silicon diselenide (space group I-42d, no. 122), (001) surface plane, from the bulk band edges by ML-HSE06 -> ionisation energy 7.25 eV
Mg2MnO4 (space group Imma, no. 74), (110) surface plane, from the bulk band edges by ML-HSE06 -> ionisation energy 6.62 eV
ZnAl2O4 (space group P-43m), (110) surface, from the bulk band edges by ML-HSE06 -> ionisation energy 8.09 eV
Ba(ClO4)2·3H2O (space group P6_3/m, no. 176), (11-22) surface plane, from the bulk band edges by ML-HSE06 -> ionisation energy 9.11 eV
PbWO4 (space group P-1), (001) surface, from the bulk band edges by ML-HSE06 -> ionisation energy 7.26 eV
La2FeSbO7 (space group Imma, no. 74), (101) surface plane, from the bulk band edges by ML-HSE06 -> ionisation energy 6.00 eV
SrSiN2 (space group P2_1/c, no. 14), (100) surface plane, from the bulk band edges by ML-HSE06 -> ionisation energy 2.60 eV
CsRb3Ru2F12 (space group C2/m), (021) surface, from the bulk band edges by ML-r²SCAN+rVV10 -> ionisation energy 5.04 eV
LaSnF7 (space group P21/c), (010) surface, from the bulk band edges by ML-r²SCAN -> ionisation energy 10.55 eV
CrMoO4 (space group Cmm2), (111) surface, from the bulk band edges by ML-r²SCAN -> ionisation energy 6.15 eV
RbTbO2 (space group C2, no. 5), (110) surface plane, from the bulk band edges by ML-HSE06 (remark: 4f levels left out) -> ionisation energy 4.03 eV
AgNb2PS10 (space group C2/c, no. 15), (110) surface plane, from the bulk band edges by ML-HSE06 -> ionisation energy 5.86 eV